## Re₂PoPtPb₂O₁₃ (P4, no. 75)
ML-DFT-r2SCAN results
density of states effective mass of holes: 7.8 m_e

## C3S2 (Cmce)
ML-DFT-r2SCAN results
F_vib including zero-point energy at 50 K: 102.3 meV atom⁻¹